Estimates for ideal, clean interfaces

estimated r2SCAN+rVV10 gives Ti₈C₅(011̄5)/Cu₂GeTe₃(010) a work of separation of 2.3 J/m².
estimated r2SCAN+rVV10 predicts that RbDyO₂(0001)/4H SiC(0001)A has a work of separation of 0.5 J/m².
estimated r2SCAN+rVV10 predicts that P6/mmm CoSn(0001) on P-3m1 HfTe2(0001) has a work of separation of 0.9 J/m².
estimated r2SCAN+rVV10 predicts that the Y(0001)–TiSi₂(010) (C49 type) interface (remark: this method has passed no lab check, and failed one on pairs that react) has a work of separation of 3 J/m².
estimated r2SCAN+rVV10 predicts that I4/mcm Ta2B(101) on Fm-3m AgCl(110) (remark: this method failed a lab check: work of separation) has a work of separation of 2.5 J/m².
estimated r2SCAN+rVV10 gives Pm-3m TaIr3(110) on P-3m1 Sc2C(01-11) a work of separation of 4.1 J/m².
estimated r2SCAN+rVV10 predicts that CoSi(100)/VTc(110) has a work of separation of 4.6 J/m².
estimated r2SCAN+rVV10 predicts that Im-3m Cr(100) on Pn-3m SiC2N4(100) (remark: this method failed a lab check: work of separation) has a work of separation of 2.1 J/m².
estimated r2SCAN+rVV10 gives Fm-3m YB12(100) on I-43d Sc4C3(100) (remark: this method failed a lab check: work of separation) a work of separation of 3.6 J/m².
estimated r2SCAN+rVV10 gives Ag(111)/YF₃(101) (remark: this method failed a lab check: work of separation) a work of separation of 0.4 J/m².
estimated r2SCAN+rVV10 gives the Al(111)–Ga₂O₃(100) (β-gallia type) interface (remark: this method failed a lab check: a work of adhesion's change between two substrates) a work of separation of 0.8 J/m².
estimated r2SCAN+rVV10 gives LaTe(100)/Nb₅Se₄(100) a work of separation of 0.5 J/m².